tetragonal Ir2AuGa2 in P4/mbm, tetragonal, V_{Au}×, Au-rich chemical potentials by ML-r²SCAN → formation energy 0.4 eV
MnRhPtZn in F-43m by ML-r²SCAN → bulk modulus 191 GPa
chalcopyrite MgSnSb2, O_{Sn}, under the most favorable growth conditions for the defect by ML-r2SCAN+rVV10 with HSE06 band edges (remark: further charges may be stable) → formation energy with Fermi level in mid gap 3.3 eV
Re(0001) on In2O3(11−20) (corundum structure) by ML-r2SCAN+rVV10 with HSE06 band edges → electron barrier -0.5 eV